Read every value below as a machine-learned estimate of what the stated method would give, not as a calculation or measurement. Some random noise has been added.

For an extra Co atom between lattice sites sitting between the TiIr film and the Ge(001) surface (remark: an idealized interface), the interface segregation energy expected from ML-r2SCAN is -1.8 eV.
For interstitial Ni at the plane of contact between W and Si(001) (remark: an idealized interface), we find the ML-r2SCAN dopant segregation energy (positive if the dopant prefers the semiconductor interior to every interface site) to be -1.5 eV.
We consider interstitial Ti at the interface of SiGe3(001) with an overlayer of amorphous Al0.7Ca0.3O1.35 (remark: an idealized interface; a learned potential made the glass), for which the ML-r2SCAN segregation energy (negative when the best interface site is more stable than a site inside the semiconductor) is about -4.95 eV.
ML-r2SCAN dopant segregation energy for a single Ge atom replacing Si at the interface of YGa6 on Si(001) (remark: an idealized interface): about -0.16 eV.
If you need the interfacial segregation energy (energy at the preferred interface site, taking the semiconductor interior as zero) for the Yb3Ge5/SiGe(001) interface with an interstitial Cu atom (remark: an idealized interface), ML-r2SCAN gives about -2.0 eV.
Within ML-r2SCAN, the segregation energy (minimum dopant energy over interface sites minus its energy within the semiconductor) for a single Mg atom replacing Ge sitting between the VRh3 film and the Ge(001) surface (remark: an idealized interface) comes to about -2.1 eV.
The entry for Sb on the Si sublattice at the interface of Si(001) with an overlayer of LaGe (remark: an idealized interface) records the ML-r2SCAN best-site segregation energy (interface minus semiconductor interior) as -1.3 eV.
ML-r2SCAN predicts the segregation energy for the Zn-on-Ge substitution at the buried interface of Pd2Si-covered Ge(111) (remark: an idealized interface) to be -1.1 eV.
In this work, the segregation energy per dopant atom for a single F interstitial placed at the YSb-on-Si(111) interface (remark: an idealized interface) at the ML-r2SCAN level is -3.2 eV.
In the ML-r2SCAN description of Yb3Ge5 (AlB2 type with ordered vacancies) on Ge(001) with substitutional S at the interface (remark: an idealized interface), the solute segregation energy (energy with the dopant at its preferred interface site less that with it in the semiconductor) is -2.8 eV.
The best-site segregation energy (interface minus semiconductor interior) obtained with ML-r2SCAN for P substituting for Si located at the Si(111)/PdGe boundary (remark: an idealized interface) is about -0.6 eV.
